Estimated by a model fitted to DFT

{"compound": "monoclinic HfO2", "system": "nearest-neighbour configuration of a single Mg atom replacing Hf and I substituting for O", "method": "ML-HSE06", "binding energy (positive if they attract) (I_O(-1) + Mg_Hf(-2) → I_O–Mg_Hf(-3)) [eV]": 0.8}
{"compound": "rutile GeO2", "system": "complex of a Ga_Ge substitution and La replacing a Ge atom", "method": "surrogate HSE06", "binding energy of the complex formed via Ga_Ge(-1) + La_Ge(0) → Ga_Ge–La_Ge(-1) [eV]": 0.34}
{"compound": "wurtzite AlN", "system": "nearest-neighbour configuration of Zr substituting for Al and a single Zn atom replacing Al", "method": "ML-estimated HSE06", "defect-pair binding energy for Zn_Al(-1) + Zr_Al(0) → Zn_Al–Zr_Al(-1) [eV]": 0.18}
{"compound": "orthorhombic Si2N2O", "system": "nearest-neighbour pair of Lu at a site normally held by Si and a single Te atom replacing N", "method": "estimated HSE06", "reaction energy gain for Lu_Si(+1) + Te_N(+1) → Lu_Si–Te_N(+2) [eV]": 2.19}
{"compound": "bixbyite In2O3", "system": "nearest-neighbor pair of a Be interstitial and a V_O vacancy", "method": "ML-predicted HSE06", "binding energy (attraction positive) for v_O(+1) + Be_i(+2) + e⁻ → v_O–Be_i(+2) [eV]": 0.09}
{"compound": "HfZrO4", "space_group": "Pc", "system": "complex of Ga in place of one Hf atom and Zn substituting for Hf, an ordered alloy", "method": "ML-predicted HSE06", "binding energy (positive if they attract) (Fermi level at the conduction band's bottom) [eV]": -0.63}
{"compound": "zinc-blende GaAs", "space_group": "F-43m", "system": "Fe on Ga's site next to Si on As's site", "method": "ML-predicted HSE06", "charge-conserving binding energy for Fe_Ga(0) + Si_As(-1) → Fe_Ga–Si_As(-1) [eV]": 0.09}
{"compound": "4H-SiC", "system": "vacant Si site immediately neighbouring the Se_C substitutional defect", "method": "ML-predicted HSE06", "binding energy associated with Se_C(+1) + v_Si(-2) → Se_C–v_Si(-1) [eV]": 5.48}
{"compound": "silicon", "system": "substitutional S on the Si sublattice next to interstitial Li", "method": "ML-predicted HSE06", "fixed-charge binding energy for S_Si(0) + Li_i(+1) → S_Si–Li_i(+1) [eV]": 0.69}
{"compound": "cubic BN", "system": "In substituting for B next to the Zr_B substitutional defect", "method": "ML-predicted HSE06", "pair binding energy (In_B(0) + Zr_B(-1) → In_B–Zr_B(-1)) [eV]": 0.63}
{"compound": "monoclinic ZrO2", "space_group": "P21/c", "system": "O vacancy paired with a vacancy on the Zr sublattice at nearest-neighbour distance", "method": "estimated HSE06", "fixed-charge binding energy for v_O(+2) + v_Zr(0) → v_O–v_Zr(+2) [eV]": 1.03}
{"compound": "wurtzite ZnO", "system": "Ag occupying one Zn site in the first coordination shell of a single Y atom replacing Zn", "method": "ML-estimated HSE06", "association energy for Ag_Zn(0) + Y_Zn(+1) → Ag_Zn–Y_Zn(+1) [eV]": 0.15}